Crystal	Functional	Remark	φ_Bn [eV]
Ti3Ga in contact with AlGaN2 (10-10)	ML-r²SCAN with HSE06 band edges	this method failed a lab check	1.41
Mg in contact with β-Ga2O3 (-201)	ML-r²SCAN with HSE06 band edges	this method failed a lab check	-0.37